Estimates, from a fitted model

For each compound: ML-estimated band gap [eV]; ML-estimated Debye temperature Θ_D [K]; ML-estimated bulk modulus [gigapascals]; ML-estimated volume per atom [Å³/atom]
Al₀.₅₇In₀.₄₃P 2.3, 390, 79, 22
YScS₃ 2.2, 350, 78, 21
Tl₂Te₀.₄Ti₀.₆Br₆ 1.9, 120, 16.8, 32
AgBaNaS₂ 2.6, 240, 41.4, 25
CsPbI1.7Br1.3 2.1, 110, 13.5, 43
Os₀.₄₃Co₀.₅₇P₂ 0.54, 590, 195, 13.8
Al₂S₀.₆Te₂.₄ 2.4, 210, 29.0, 30
BaLi₁.₆Ag₀.₄SnSe₄ 1.9, 200, 31.8, 27
YbTaS₄ 1.7, 240, 59, 22
GdSb2ClO4 2.3, 320, 73, 16.1
AgPS₂ 2.5, 200, 30.7, 20
Cs₁.₉Rb₀.₁TiAg₂S₄ 2.4, 190, 25.8, 27
InP₀.₈₅As₀.₁₅ 1.2, 290, 66, 26
Tb₀.₁Ce₀.₉Tl₂P₂S₇ 2.3, 200, 28.2, 25
Sc₀.₁Er₀.₉TaO₄ 5.0, 410, 173, 12.1
Rb₂KP 0.9, 170, 16.4, 36